Machine-learning estimates for real and hypothetical materials:

CsMgBr3 (P63/mmc), (0001) surface, from the bulk band edges by ML-DFT-HSE06 -> ionisation energy 6.95 eV
GaCrNbO₆ (#102), (110) surface plane, from the bulk band edges by ML-DFT-HSE06 -> ionisation energy 7.65 eV